According to ML-DFT-r2SCAN, Ga$_{2}$Cu$_{3}$O$_{8}$ [C2/m] has a spin polarization at E$_{F}$ of 86 %.